Estimates for ideal, clean interfaces

estimated r2SCAN+rVV10 gives R-3c LaCuO3(11-20) on top of P63mc AlN(11-20) (remark: this method failed a lab check: work of separation) a work of separation of 2.4 J/m². estimated r2SCAN+rVV10 predicts that R-3m HgIn(11-20) on top of Pmn21 WTe2(001) has a work of separation of 0.5 J/m². estimated r2SCAN+rVV10 predicts that Fd-3m LaNi2(111) on Pm-3m HoHg(111) has a work of separation of 2.8 J/m². estimated r2SCAN+rVV10 gives P21212 Pd7Se4(010) on top of I4/mmm Li2CN2(101) (remark: this method failed a lab check: work of separation) a work of separation of 0.6 J/m². estimated r2SCAN+rVV10 gives Pm-3m ZrRu(110) on top of Pnma Sb2S3(100) (remark: this method failed a lab check: work of separation) a work of separation of 2.5 J/m². estimated r2SCAN+rVV10 predicts that Pm-3m TiRu(100) on F-43m InAs(100) (remark: this method failed a lab check: work of separation) has a work of separation of 3.4 J/m². estimated r2SCAN+rVV10 predicts that Fm-3m Pb(110) on Fm-3m CaSe(100) (remark: this method failed a lab check: work of separation) has a work of separation of 0.4 J/m². estimated r2SCAN+rVV10 predicts that CuZn(110) deposited on TiB(101) (remark: this method has passed no lab check, and failed one on pairs that react) has a work of separation of 3 J/m².